Estimates, from a fitted model

Each compound, then its ML-estimated forbidden gap [eV]
KGaS2 is 3.65
Ta3SBr7 is 1.06
Rb2PdF0.36Cl5.64 is 1.88
YCd6BrO7 is 2.58
LaTeBr is 1.93
Y0.5B0.5Cl3 is 5.79
LiMnPS4 (#82) is 3.05
Al0.9Ga0.1As is 2.25
Ba2GaS5Y is 3.12
Cs3FeF5 is 3.74
SbOsO is 1.11
Sr3NbSAs3 is 1.38
Yb0.5Gd1.5O3 is 4.58
Sr0.3Cd0.7HCl is 4.02
AgFe0.98Mg0.02V2O7 is 1.70
Sm2TbTeO6 is 3.51